orthorhombic SrMg4O5 [Cmcm], (221)-oriented surface, from the bulk band edges / ML-DFT-HSE06 / ionization potential: 5.03 eV
Ag5MnIr6 [Cmmm], Ag and Mn on each other's sites, charge: 0 / ML-DFT-r2SCAN / energy to exchange two nearby atoms: -0.21 eV
orthorhombic RbTb2Ag3Te5 [Cmcm], neutral V_Te center, Te-rich limit / ML-r²SCAN+rVV10 / formation energy: 2.21 eV
AgNbO3/LaScO3 heterojunction grown on YInO3(001) / an ML model of a dielectric-dependent hybrid+SOC (remark: this method failed a lab check) / electron barrier from the first layer into the second: 3.11 eV
orthorhombic hafnyl nitrate [Fdd2], (010)-oriented surface / ML-r²SCAN+U+rVV10 / ionization potential: 8.60 eV
monoclinic Cu8Zn2Ga [C2/m] / ML-DFT-r2SCAN / plasma frequency: 8.20 eV
PbZrO3/KNbO3 heterojunction grown on SrSnO3(001) / an ML model of a dielectric-dependent hybrid+SOC (remark: this method failed a lab check) / hole barrier from the first layer into the second: 0.71 eV
P6/mmm TaB2(0001) on C2/c Nb2O5(100) / ML-r²SCAN+rVV10 (remark: this method failed a lab check) / work of separation: 3.20 J/m²
HfZr3O8 [I-42m], W on Hf's site / ML-DFT-HSE06 (remark: further charges may be stable) / transition level above valence band (0/-1): 4.49 eV
orthorhombic TcO(PO4) [Pna21], at 300 kelvin / ML-DFT-r2SCAN / isotopically pure lattice thermal conductivity: 3.7 W/(m K)
GaN–Ge0.9Al0.1O1.95 interface / ML-r²SCAN with hybrid band edges (remark: a learned potential made the glass; this method failed a lab check) / electron barrier: 1.10 eV
K4CdCu6Pt3Br24 [Pna21] / ML-r²SCAN and r²SCAN+rVV10 / static dielectric constant: 7.1
monoclinic Hg2AsCl2 [C2/m] / ML-r²SCAN+rVV10 / electron effective mass: 0.35 m_e
monoclinic ordered In0.125Ga0.875N [Cm], Si_Ga center / ML-DFT-HSE06 (remark: further charges may be stable) / transition level above valence band (+1/0): 2.68 eV
NbN(100)/MoSi2N4 monolayer / ML-r²SCAN+rVV10 / unrelaxed work of separation: 0.66 J/m²
P63/mmc Ti2AlC(0001) on R-3 SbI3(01-12) / ML-r²SCAN+rVV10 (remark: this method failed a lab check) / work of separation: 2.65 J/m²
monoclinic lithium selenide [C2/m], (01-1)-oriented surface / ML-r²SCAN+rVV10 / surface energy: 0.39 J/m2
tetragonal Ni4In3 [I4/mmm] / ML-DFT-r2SCAN / formation energy: -0.09 eV/atom
trigonal ScZr4Ti [P321] / ML-DFT-PBEsol / resistivity at 300 K: 83 μΩ cm
cubic indium arsenate [P4332] / ML-DFT-HSE06 / electronic permittivity: 3.02
AuCu/HfO2, with 2 O/nm² at the interface / ML-DFT-r2SCAN (remark: a learned potential made the glass; this method failed a lab check) / effective work function: 5.23 eV
tetragonal Y5Rh4Ge10 [P4/mbm] / ML-DFT-r2SCAN / plasma frequency: 2.95 eV
Fm-3m Au(111) on P-1 In4Sn3O12(001) / ML-r²SCAN+rVV10 (remark: this method failed a lab check) / work of separation: 1.08 J/m²
orthorhombic HgAlSiO4(OH) [Pnma] / ML-DFT-HSE06 / electronic permittivity: 3.39